Approximate values: calculated results with some random noise added.

In this work, the metastable transition level above valence band (+2/+1) for a defect pair of a W atom occupying an In lattice site and an O interstitial in IGZO (InGaZnO4) (P2/m, compositionally ordered alloy) at the approximate r2SCAN level is about -0.1 eV.
The approximate r2SCAN functional places the metastable transition level above valence band (0/-1) for Al on Si's site next to interstitial H in beta-Si3N4 (P63/m) at about 3.95 eV.
Approximate r2SCAN metastable transition level above valence band (-2/-3) for P on Si's site in beta-Si3N4 (P63/m) (remark: some electrons of P_Si(-3) may be the host's own): about 3.90 eV.
In the approximate HSE06 description of a defect pair of a Mg atom occupying a Ga lattice site and a P atom occupying a N lattice site in gallium nitride (GaN) (remark: Mg_Ga–P_N(+5) may not be converged; Mg_Ga–P_N can rearrange into a lower defect), the metastable transition level above valence band (+5/+4) is about 1.53 eV.
The approximate HSE06 prediction for the metastable transition level above valence band (0/-1) of a defect pair of a S atom occupying a N lattice site and a N vacancy in boron nitride (BN) (F-43m) (remark: S_N–v_N(0) can rearrange into a lower defect; S_N–v_N can rearrange into a lower defect) is about 6.18 eV.
For a N vacancy in disilicon dinitride oxide (Si2N2O) (Cmc21) (remark: v_N(+3) can rearrange into a lower defect; v_N can rearrange into a lower defect), the metastable transition level above valence band (+3/+2) at the approximate HSE06 level of theory is about 1.14 eV.
For the metastable transition level above valence band (+4/+3) for a defect pair of a N atom occupying an O lattice site and H at an interstitial site in monoclinic hafnium oxide, the approximate r2SCAN value is -0.42 eV.
Within approximate HSE06, the metastable transition level above valence band (+7/+6) for a defect pair of a Lu atom occupying a Hf lattice site and a S atom occupying an O lattice site in monoclinic hafnium oxide (remark: Lu_Hf–S_O(+7) may not be converged; a level of Lu_Hf–S_O may be missing) comes to 1.25 eV.
Approximate HSE06 predicts the metastable transition level above valence band (+3/+2) for a defect pair of a C atom occupying a N lattice site and a Sc atom occupying an Al lattice site in aluminum nitride (AlN) to be about 0.4 eV.
Evaluating the metastable transition level above valence band (-2/-3) for B on N's site next to Mg on B's site in h-BN (P63/mmc) (remark: B_N–Mg_B(-3) has rearranged away from the named sites; B_N–Mg_B(-3) may not be converged) with approximate r2SCAN gives 4.3 eV.
